Estimates for ideal, clean interfaces

At the ML-predicted r2SCAN+rVV10 level, P63/mmc CrSb(10-10) on I41/a SrZnF4(101) (remark: this method failed a lab check: work of separation) shows an interface separation energy of 0.85 J m⁻².

According to ML-predicted r2SCAN+rVV10, P21/m Ta2Se3(10-1) on P42/nmc HfO2(100) (remark: this method failed a lab check: work of separation) has an interface separation energy of 0.85 J m⁻².

At the ML-predicted r2SCAN+rVV10 level, Pm-3m Po(100) on Pm-3n Mo3Ge(100) shows an interface separation energy of 2.4 J m⁻².

At the ML-predicted r2SCAN+rVV10 level, P21/c ZrO2(110) on Cmcm DyCl3(021) shows an interface separation energy of 0.62 J m⁻².

According to ML-predicted r2SCAN+rVV10, potassium peroxide (110) [Cmce] on top of indium monosulfide (100) [Pnnm] has an interface separation energy of 0.61 J m⁻².

At the ML-predicted r2SCAN+rVV10 level, strontium hafnate (010) [Pnma] on top of lead titanate (110) [Pm-3m] shows an interface separation energy of 1.6 J m⁻².

According to ML-predicted r2SCAN+rVV10, Pd<sub>3</sub>Te<sub>2</sub> (110) [Cmcm] on top of TiRe (111) [Pm-3m] has an interface separation energy of 3.99 J m⁻².

At the ML-predicted r2SCAN+rVV10 level, Im-3m Na(100) on P-3m1 Sm2O2S(01-11) (remark: this method failed a lab check: work of separation) shows an interface separation energy of 0.55 J m⁻².

According to ML-predicted r2SCAN+rVV10, nickel(II) sulfide (10-11) [R3m] on top of hafnium (10-11) [P6<sub>3</sub>/mmc] has an interface separation energy of 3.95 J m⁻².

According to ML-predicted r2SCAN+rVV10, YZn (100) [Pm-3m] on top of magnesium metavanadate (001) [C2/m] (remark: this method failed a lab check: work of separation) has an interface separation energy of 3.42 J m⁻².

According to ML-predicted r2SCAN+rVV10, I41/amd WB(001) on P63/mmc Dy(10-10) has an interface separation energy of 3.65 J m⁻².

According to ML-predicted r2SCAN+rVV10, cobalt monogermanide (100) [C2/m] on top of barium hexafluorostannate (01-12) [R-3] (remark: this method failed a lab check: work of separation) has an interface separation energy of 0.48 J m⁻².

At the ML-predicted r2SCAN+rVV10 level, vanadium (110) [Im-3m] on top of cadmium germanium arsenide (101) [I-42d] (remark: this method failed a lab check: work of separation) shows an interface separation energy of 2.78 J m⁻².

According to ML-predicted r2SCAN+rVV10, MgAg (110) [Pm-3m] on top of chromium tetraboride (001) [Pnnm] has an interface separation energy of 2.64 J m⁻².

At the ML-predicted r2SCAN+rVV10 level, iron rhodium (110) [Pm-3m] on top of zinc metatitanate (10-14) [R-3] (remark: this method failed a lab check: work of separation) shows an interface separation energy of 2 J m⁻².

At the ML-predicted r2SCAN+rVV10 level, Fm-3m LaBi(100) on Fd-3m ZrW2(100) shows an interface separation energy of 2.14 J m⁻².